Estimates only: a machine-learned model predicted what each named method would give, and no value below is a calculation or measurement. Some random noise has been added.

Going by ML-estimated r²SCAN+rVV10, the interfacial work of separation for the osmium(0001)-on-calcium fluoride (111) (fluorite structure) interface carrying silicon at 10.1 atoms per nm² (remark: this method failed a lab check: a work of adhesion's change between two substrates) should be 0.7 J/m2.
According to ML-estimated r2SCAN meta-GGA, the segregation energy per dopant atom for an extra boron atom between lattice sites at the junction of vanadium and SiGe(110) (remark: an idealized interface) equals -3.4 eV.
In the ML-estimated HSE06 hybrid DFT description of Cd on Ge's site next to interstitial Li in zinc-blende SiGe (F-43m, an ordered alloy), the binding energy for neutral pair from neutral constituents (isolated defects minus complex) is about 2.0 eV.
For the relaxed adhesion energy (work per area to split the interface, minimized over which surface keeps the impurity) for the ruthenium(0001)/V-ended vanadium diboride (0001) (aluminium diboride structure) interface with sulfur at a dose of 3.7e14 cm^-2 (remark: not checked against measurements), the ML-estimated r2SCAN meta-GGA value is about 2.6 J/m2.
In ML-estimated r2SCAN meta-GGA, the segregation energy (minimum dopant energy over interface sites minus its energy within the semiconductor) associated with the germanium-on-Si substitution at an interface site in the zirconium digermanide/silicon(001) stack (remark: an idealized interface) is about -0.3 eV.
For the nickel(001)/Ta-ended tantalum nitride (0001) (ε-TaN structure) boundary decorated with 1.3e15 nitrogen atoms per square centimetre (remark: this method has passed no lab check, and failed one on pairs that react), ML-estimated r²SCAN+rVV10 gives the relaxed adhesion energy (work per area to split the interface, minimized over which surface keeps the impurity) as 2.17 J/m2.
The ML-estimated r2SCAN meta-GGA result for the interfacial segregation energy (energy at the preferred interface site, taking the semiconductor interior as zero) of interstitial carbon at an interface site in the osmium/silicon(001) stack (remark: an idealized interface) is -3.0 eV.
ML-estimated r2SCAN meta-GGA | tin substituting for Si at the V3Ge (relaxed from COD 1538974)/SiGe(110) interface (remark: an idealized interface) | bulk-to-interface transfer energy (dopant energy at the best interface site minus that in the semiconductor) | about -0.25 eV
The predicted binding energy (positive if they attract) (between neutral defects) for the complex formed by a substitutional Br impurity at the As site and the F interstitial in cubic BAs, using ML-estimated HSE06 hybrid DFT, is 2.9 eV.
Q: What is the ML-estimated r2SCAN meta-GGA segregation energy (negative when the best interface site is more stable than a site inside the semiconductor) for the Bi_Si substitutional defect at an interface site in the molybdenum (bcc)/silicon(111) stack (remark: an idealized interface)? A: -1.10 eV.
Applied to a vacancy of Si next to Ca on N's site in Si2N2O (Cmc21), ML-estimated HSE06 hybrid DFT gives the binding energy Eb (neutral defects, positive means attraction) as 7.64 eV.
